## Bi3Mn in contact with HfO2
ML-r2SCAN results
remark: a learned potential made the glass; this method failed a lab check
effective work function: 4.37 eV

## SbZr in contact with Al2O3
ML-r2SCAN results
remark: a learned potential made the glass; this method failed a lab check
effective work function: 4.02 eV

## Y3Au in contact with HfSiO4
ML-r2SCAN results
remark: a learned potential made the glass; this method failed a lab check
effective work function: 3.70 eV

## BaLa on amorphous ZrO2
ML-r2SCAN results
remark: a learned potential made the glass; this method failed a lab check
effective work function: 3.55 eV

## largely disordered BeCd in contact with HfSiO4, with 4.5 O/nm² at the interface
ML-r2SCAN results
remark: a learned potential made the glass; this method failed a lab check
effective work function: 4.16 eV

## HfZr in contact with HfSiO4
ML-r2SCAN results
remark: a learned potential made the glass; this method failed a lab check
effective work function: 3.93 eV

## crystalline Ba3HfN4 in contact with HfO2
ML-r2SCAN results
remark: a learned potential made the glass; this method failed a lab check
effective work function: 3.58 eV

## MnRu on amorphous ZrO2 with 7 O/nm² between them
ML-r2SCAN results
remark: a learned potential made the glass; this method failed a lab check
effective work function: 5.00 eV

## AuOs on amorphous HfO2
ML-r2SCAN results
remark: a learned potential made the glass; this method failed a lab check
effective work function: 4.66 eV

## crystalline HfWN2 in contact with SiO2
ML-r2SCAN results
remark: a learned potential made the glass; this method failed a lab check
effective work function: 4.56 eV

## BaTi on amorphous HfSiO4
ML-r2SCAN results
remark: a learned potential made the glass; this method failed a lab check
effective work function: 3.60 eV

## crystalline Ti3VN4 in contact with ZrO2
ML-r2SCAN results
remark: a learned potential made the glass; this method failed a lab check
effective work function: 3.71 eV

## largely disordered TcZr in contact with Al2O3
ML-r2SCAN results
remark: a learned potential made the glass; this method failed a lab check
effective work function: 3.68 eV

## N3Si in contact with HfO2
ML-r2SCAN results
remark: a learned potential made the glass; this method failed a lab check
effective work function: 3.98 eV

## Os3W on amorphous HfO2
ML-r2SCAN results
remark: a learned potential made the glass; this method failed a lab check
effective work function: 4.27 eV

## crystalline Pt3Zr on amorphous ZrO2
ML-r2SCAN results
remark: a learned potential made the glass; this method failed a lab check
effective work function: 4.37 eV

## crystalline Mo3Zr in contact with Al2O3
ML-r2SCAN results
remark: a learned potential made the glass; this method failed a lab check
effective work function: 3.95 eV

## crystalline MoRu in contact with Al2O3
ML-r2SCAN results
remark: a learned potential made the glass; this method failed a lab check
effective work function: 4.44 eV

## Ru3Pb in contact with HfSiO4
ML-r2SCAN results
remark: a learned potential made the glass; this method failed a lab check
effective work function: 4.47 eV

## largely disordered LaSr in contact with ZrO2
ML-r2SCAN results
remark: a learned potential made the glass; this method failed a lab check
effective work function: 3.50 eV

## largely disordered SrTi in contact with Al2O3, with 4.5 O/nm² at the interface
ML-r2SCAN results
remark: a learned potential made the glass; this method failed a lab check
effective work function: 3.08 eV

## Tc3Cu in contact with Al2O3
ML-r2SCAN results
remark: a learned potential made the glass; this method failed a lab check
effective work function: 4.18 eV

## CrRh in contact with Al2O3
ML-r2SCAN results
remark: a learned potential made the glass; this method failed a lab check
effective work function: 4.48 eV

## crystalline Hf3NbN4 in contact with ZrO2, with 2 O/nm² at the interface
ML-r2SCAN results
remark: a learned potential made the glass; this method failed a lab check
effective work function: 3.66 eV

## Mo3Ca in contact with SiO2
ML-r2SCAN results
remark: a learned potential made the glass; this method failed a lab check
effective work function: 3.08 eV

## crystalline Cu3Hf in contact with Al2O3
ML-r2SCAN results
remark: a learned potential made the glass; this method failed a lab check
effective work function: 3.90 eV

## NiPd on amorphous HfSiO4 with 7 O/nm² between them
ML-r2SCAN results
remark: a learned potential made the glass; this method failed a lab check
effective work function: 6.11 eV

## Be3Sc in contact with HfO2
ML-r2SCAN results
remark: a learned potential made the glass; this method failed a lab check
effective work function: 3.39 eV

## AlSb in contact with SiO2
ML-r2SCAN results
remark: a learned potential made the glass; this method failed a lab check
effective work function: 3.83 eV

## Cr3Mo in contact with SiO2
ML-r2SCAN results
remark: a learned potential made the glass; this method failed a lab check
effective work function: 3.99 eV

## MgPt in contact with Al2O3
ML-r2SCAN results
remark: a learned potential made the glass; this method failed a lab check
effective work function: 3.81 eV

## Sb3Zr on amorphous SiO2
ML-r2SCAN results
remark: a learned potential made the glass; this method failed a lab check
effective work function: 4.35 eV